Estimates, from a fitted model

For each compound: ML-estimated tensile modulus [GPa]; ML-estimated thermal conductivity [W/(cm K)]; ML-estimated Debye temperature [K]; ML-estimated formation enthalpy [eV/atom]; ML-estimated average atomic volume [Å³/atom]
Mn$_{6}$Rh$_{16}$Ge$_{7}$ 177 0.11 300 -0.55 13.97
Ti$_{0.61}$Nb$_{0.39}$C 499 0.38 840 -0.9 10.66
GeNdSn 94 0.12 250 -0.73 24.7
Ta2VAg 177 0.14 250 0.09 16.80
IrIn$_{2}$ 132 0.26 240 -0.27 20.0
CS 6.7 0.071 140 0.37 24.1
NbVNi 200 0.11 380 -0.15 14.19
cubic Sb$_{0.08}$Ta$_{0.92}$N$_{0.98}$ [Fm$\bar{3}$m] 367 0.18 380 -1.1 11.22
Co3N2 205 0.10 440 0.00 9.43
Na$_{4}$O$_{3}$ 68 0.040 450 -1.4 13.64
Ir$_{0.66}$Re$_{0.34}$ 583 0.62 430 -0.21 14.18
Cd0.6Ga0.4 49.2 0.46 190 -0.01 20.7
Gd$_{0.31}$Y$_{0.69}$In$_{3}$ 69 0.39 190 -0.52 24.4
Ag$_{14.778}$I$_{1.642}$Si$_{4}$ 71 0.17 200 -0.02 18.74
Re$_{0.77}$Fe$_{0.23}$ 416 0.25 380 -0.01 13.89
Cu$_{3}$Tl$_{2}$Te$_{2}$ 37.8 0.027 140 -0.17 23.5
Ti$_{0.9}$Ag$_{0.1}$C$_{0.97}$ 391 0.25 850 -0.8 10.48
Ca2YbNbH4O8 121 0.025 450 -2.6 10.61
CsH$_{3}$C$_{3}$TeN$_{2}$O$_{3}$ 15.5 0.013 180 -0.69 15.36
NbGe 234 0.16 420 -0.48 16.62
Nb$_{0.03}$Zr$_{0.97}$C$_{0.96}$ 399 0.31 700 -1.1 13.20
Ta0.37V0.63C 490 0.27 740 -0.63 9.95
Er$_{0.94}$Tm$_{0.06}$ 69 0.09 190 -0.09 30.5
Ba0.51Sr0.49Pt6 194 0.22 250 -0.36 18.14
Al$_{0.768}$B$_{0.032}$Co$_{6.32}$W$_{0.88}$ 266 0.20 450 -0.09 11.55
Cu$_{3}$In 102 1.2 270 -0.06 13.94
CoSi$_{4}$Ni$_{9}$Sn$_{5}$ 166 0.37 350 -0.37 14.28
Na$_{4}$Sb$_{4.54}$Ge$_{7.46}$ 42.1 0.017 210 -0.17 26.1
cubic Ge$_{0.68}$Sn$_{0.32}$ [Fd$\bar{3}$m] 88 0.11 290 0.02 26.2
NiSn$_{3}$C$_{3}$N$_{3}$ 61 0.049 260 0.27 16.77
H$_{0.8}$Al$_{0.2}$N 30.9 0.049 410 -0.20 10.07
ZrNbAl 154 0.14 340 -0.37 18.97